Predictions of a model fitted to DFT for possibly hypothetical materials (not calculations):

amorphous Mg₁₇.₆Hf₁₄.₇Sc₉.₆O₅₁.₇N₆.₄ was studied in ML-r2SCAN with HSE06's shift (remark: a learned potential made the glass; this method failed a lab check), where its predicted Tauc band gap equals 4.41 eV.
amorphous Y-Zr-O (cation ratio Y:Zr = 56:44) was studied in ML-r2SCAN with HSE06's shift (remark: a learned potential made the glass; this method failed a lab check), where its predicted Tauc band gap equals 5.26 eV.
amorphous Ti-La-W-O (cation ratio Ti:La:W = 74:22:4) was studied in ML-r2SCAN with HSE06's shift (remark: a learned potential made the glass; this method failed a lab check), where its predicted Tauc band gap equals 4.15 eV.
amorphous La37Ti33Ga30 oxide was studied in ML-r2SCAN with HSE06's shift (remark: a learned potential made the glass; this method failed a lab check), where its predicted Tauc band gap equals 4.60 eV.
a-Al$_{0.39}$Pb$_{0.38}$Hf$_{0.13}$Ta$_{0.1}$O$_{x}$N$_{y}$ (N/(N+O) = 0.18) was studied in ML-r2SCAN with HSE06's shift (remark: a learned potential made the glass; this method failed a lab check), where its predicted Tauc band gap equals 3.32 eV.
amorphous Ta-La-Al-O (cation ratio Ta:La:Al = 46:40:14) was studied in ML-r2SCAN with HSE06's shift (remark: a learned potential made the glass; this method failed a lab check), where its predicted Tauc band gap equals 5.10 eV.
amorphous As64In12Se24 was studied in ML-r2SCAN with HSE06's shift (remark: a learned potential made the glass; this method failed a lab check), where its predicted Tauc band gap equals 0.89 eV.
amorphous Zr₂₃.₉Ti₁₂.₃O₄₆.₆N₁₇.₂ was studied in ML-r2SCAN with HSE06's shift (remark: a learned potential made the glass; this method failed a lab check), where its predicted Tauc band gap equals 3.31 eV.